These calculated values have been blurred a little, so none is exact

Within approximate HSE06, the F_O-H_i complex in α-Al2O3 is found to have a ε(0/-2) referenced to the valence band edge of 8.08 eV.